These calculated values have been blurred a little, so none is exact

When P migration by the interstitial mechanism in SiO2 [P3221] (α-quartz, charge +1) is calculated with approximate HSE06 (remark: The lowest form's or the saddle's largest moves, in the smaller cell and then in HSE06, add up to over 0.8 Å, so HSE06's value is less sure), the migration barrier along [0 0 1] is 0.74 eV.